crystal; space group; system; method; work function φ [eV]
Ba9Ga3Si4GeAs; Pnma; (001) surface; ML-DFT-r2SCAN; 2.08